{"formula": "ClLa5O10P2", "sg": "C2/m", "xc": "ML-DFT (r2SCAN)", "effective mass (holes) [mₑ]": 5}
{"formula": "CaH18Re2Sr", "sg": "P6_3/mmc", "xc": "ML-DFT (r2SCAN)", "effective mass (holes) [mₑ]": 1.5}
{"formula": "Mo3Se4Te2", "sg": "P3m1", "xc": "ML-r²SCAN+rVV10", "effective mass (holes) [mₑ]": 1.2}
{"formula": "Co2Cu2F15KRb2", "sg": "C2/m", "xc": "ML-r²SCAN+U", "effective mass (holes) [mₑ]": 12}
{"formula": "Ge3H20O12PdSe4", "sg": "P-1", "xc": "ML-r²SCAN+rVV10", "effective mass (holes) [mₑ]": 11}
{"formula": "BeGe2MgP4", "sg": "I-4", "xc": "ML-DFT (r2SCAN)", "effective mass (holes) [mₑ]": 0.5}
{"formula": "Cl6CsK5", "sg": "C2/m", "xc": "ML-r²SCAN+rVV10", "effective mass (holes) [mₑ]": 4}
{"formula": "neodymium oxyorthosilicate", "sg": "P2_1/c", "xc": "ML-DFT (r2SCAN)", "effective mass (holes) [mₑ]": 4}
{"formula": "Cs2Mg3Te4", "sg": "Pnma", "xc": "ML-r²SCAN+rVV10", "effective mass (holes) [mₑ]": 1.6}
{"formula": "Ca5Zn2As5HO20", "sg": "Pna21", "case": "carriers: holes", "xc": "ML-HSE06 with spin-orbit coupling where it matters, averaged at 300 K, over all directions", "avg. m_h* at the HSE06 level [mₑ]": 15}
{"formula": "As3Rb2", "sg": "Fmmm", "xc": "ML-r²SCAN+rVV10", "effective mass (holes) [mₑ]": 0.7}
{"formula": "C13H13NO2S", "sg": "P2/c", "xc": "ML-r²SCAN+rVV10", "effective mass (holes) [mₑ]": 8}
{"formula": "Na4Np3PuS8", "sg": "R-3m", "xc": "ML-DFT (r2SCAN)", "effective mass (holes) [mₑ]": 1.3}
{"formula": "Li2Na2NpTe4", "sg": "P3m1", "xc": "ML-DFT (r2SCAN)", "effective mass (holes) [mₑ]": 1.4}
{"formula": "FeKTe2", "sg": "I-42d", "xc": "ML-r²SCAN+rVV10", "effective mass (holes) [mₑ]": 0.7}
{"formula": "FeCrOsO6", "sg": "P42nm", "xc": "ML-r²SCAN+U", "effective mass (holes) [mₑ]": 3.1}
{"formula": "HgVI2", "sg": "R3m", "xc": "ML-r²SCAN+rVV10", "effective mass (holes) [mₑ]": 1.9}
{"formula": "GaInMnO4", "sg": "Imma", "xc": "ML-r²SCAN+U", "effective mass (holes) [mₑ]": 2.5}
{"formula": "K2Sr3Ti4O11F2", "sg": "I4/mmm", "xc": "ML-r²SCAN+rVV10", "effective mass (holes) [mₑ]": 2.0}
{"formula": "Fe2MnO6Ti", "sg": "Pna2_1", "xc": "ML-r²SCAN+U", "effective mass (holes) [mₑ]": 7}
{"formula": "BiO3Sb", "sg": "P2_1/c", "xc": "ML-r²SCAN+U", "effective mass (holes) [mₑ]": 2.0}
{"formula": "C14H16O8Cr", "sg": "P2_1", "xc": "ML-r²SCAN+rVV10", "effective mass (holes) [mₑ]": 28}
{"formula": "Cl8CsIn2Li", "sg": "R-3", "xc": "ML-r²SCAN+rVV10", "effective mass (holes) [mₑ]": 8}
{"formula": "BrHHfPo", "sg": "R3m", "xc": "ML-r²SCAN+rVV10", "effective mass (holes) [mₑ]": 0.6}
{"formula": "Be3O5Si", "sg": "C2/c", "xc": "ML-DFT (r2SCAN)", "effective mass (holes) [mₑ]": 3.0}
{"formula": "CLa2O7Sc2", "sg": "I4/mmm", "xc": "ML-DFT (r2SCAN)", "effective mass (holes) [mₑ]": 1.8}
{"formula": "Mg3(OH)2F4", "sg": "Pnnm", "xc": "ML-DFT (r2SCAN)", "effective mass (holes) [mₑ]": 8}
{"formula": "C5H11NO2S", "sg": "C2/c", "xc": "ML-r²SCAN+rVV10", "effective mass (holes) [mₑ]": 8}
{"formula": "MnSb2Se7TiV", "sg": "Cmc2_1", "xc": "ML-DFT (r2SCAN)", "effective mass (holes) [mₑ]": 2.0}
{"formula": "AgF20Fe6Zn", "sg": "P2_1/c", "xc": "ML-r²SCAN+U", "effective mass (holes) [mₑ]": 15}
{"formula": "BiLiSr4Te3", "sg": "P4/nmm", "xc": "ML-r²SCAN+rVV10", "effective mass (holes) [mₑ]": 0.5}
{"formula": "C10H11N3O3", "sg": "Cc", "xc": "ML-r²SCAN+rVV10", "effective mass (holes) [mₑ]": 9}